Approximate values: calculated results with some random noise added.

The E_rel (Al site, Al0.25Ga0.75N atomic layer 2, main interface site = 0) that approximate DFT-r2SCAN assigns to Si replacing Al or Ga at the interface of Al0.25Ga0.75N grown on GaN(0001) (2.85×10¹⁴ atoms/cm²) is about -0.02 eV.
For Be_Ge or Be_Si at the interface between Si and the Si0.75Ge0.25(001) substrate (1.66×10¹⁴ atoms/cm²) (remark: the alloy is an ordered stand-in), we find the approximate DFT-HSE06 site energy for Si-site substitution in the third atomic plane of Si0.75Ge0.25 (referenced to the main interfacial site) to be about 0.0 eV.
Note on Si in place of Al or Ga at the interface of AlAs on GaAs(001) (1.56×10¹⁴ per cm²): energy difference ΔE when replacing Ga in the fourth GaAs atomic layer, measured from the main interface site with approximate DFT-HSE06 is 0.00 eV.
Method: approximate DFT-r2SCAN; property: energy at the substitutional site in the second Ge atomic layer relative to the main interface site; structure: aluminum replacing germanium or silicon at the interface between the Ge layer and the Si0.25Ge0.75(001) substrate (1.59×10¹⁴ atoms/cm²) (remark: the alloy is an ordered stand-in); value: about -0.03 eV.
What does approximate DFT-HSE06 give for the energy on the substitutional site in the interior of Ge relative to the main interface site of the GaAs/Ge(110) heterojunction with Zn replacing an interfacial Ge atom (1.46×10¹⁴ atoms/cm²)? about 0.2 eV.
